Within ML-DFT-r2SCAN, Nb4BTe5 [No. 12] is found to have a total solar absorptance of an opaque surface of 54.3 %.
Y2AuGa [No. 11] was studied in ML-DFT-r2SCAN, where its total solar absorptance of an opaque surface equals 43.4 %.
V4CuAs2Pd6Rh [No. 166] was studied in ML-DFT-r2SCAN, where its total solar absorptance of an opaque surface equals 40.3 %.
Within ML-DFT-r2SCAN, RhMg2 [No. 191] is found to have a total solar absorptance of an opaque surface of 39.1 %.
BaIrGa3 [I4mm] was studied in ML-DFT-r2SCAN, where its total solar absorptance of an opaque surface equals 35.6 %.
Within ML-DFT-r2SCAN, Tb2NiAs2 [P63/mmc] is found to have a total solar absorptance of an opaque surface of 57.1 %.
BaCo2Ge2 [P4/nmm] was studied in ML-DFT-r2SCAN, where its total solar absorptance of an opaque surface equals 47.4 %.
Within ML-DFT-r2SCAN, CaLi2Ga [No. 180] is found to have a total solar absorptance of an opaque surface of 36.7 %.
Mg28Zn3Ga7Pt2Au7 [No. 164] was studied in ML-DFT-r2SCAN, where its total solar absorptance of an opaque surface equals 25.2 %.
CoNi3Zn [P21/m] was studied in ML-DFT-r2SCAN, where its total solar absorptance of an opaque surface equals 30.6 %.
Y2In3Cu9 [No. 21] was studied in ML-DFT-r2SCAN, where its total solar absorptance of an opaque surface equals 34.5 %.
Ag3PtMg4 [No. 121] was studied in ML-r2SCAN+rVV10, where its total solar absorptance of an opaque surface equals 18.0 %.